Rough figures, taken from calculations and perturbed at random.

Note on In-vacancy-assisted migration of In-site Zr in bixbyite In2O3 (charge state -2): top of the highest hop in which the guest moves with approximate HSE06 is about 2.57 eV.
With the approximate HSE06 functional, the binding energy (positive if they attract) (between neutral defects) for a vanadium substitutional on Si next to H in an interstitial position in 4H-SiC (#186) works out to about 2.2 eV.
Approximate r2SCAN predicts the metastable transition level above valence band (-1/-2) for Mg on B's site next to interstitial H in h-BN (P63/mmc) to be about 3.9 eV.
Note on BiOCl on PtTeSe: electron barrier from the lower sheet into the upper with approximate r2SCAN+rVV10 with HSE06 band edges is about -0.66 eV.
Method: approximate HSE06; property: transition level above valence band (-1/-2); structure: a vacant Al site next to H in an interstitial position in 2H-AlN; value: about 2.14 eV.
